Estimates, from a fitted model

Columns: ML-estimated energy of formation [eV atom⁻¹]; ML-estimated atomic volume [Å^3]; ML-estimated room-temperature thermal conductivity [W m⁻¹ K⁻¹]; ML-estimated highest zone-centre phonon frequency [wavenumbers]
AlN₃O₉ -0.79 13.36 2.79 1725
LaK₃Cl₆ -2.4 32.2 1.04 247
TeH₄ 0.22 16.94 3.68 2900
Ia3̄ Sc₀.₀₄In₁.₉₆O₃ -2.0 12.94 10.4 649
P63/mmc ZnP -0.30 17.44 3.00 373
K2Se5 -0.63 29.8 0.90 253
Tb₂Si₆Co₃O₁₈ -2.9 11.52 2.81 1085
As₂Ca₂O₇ -2.4 13.39 3.92 960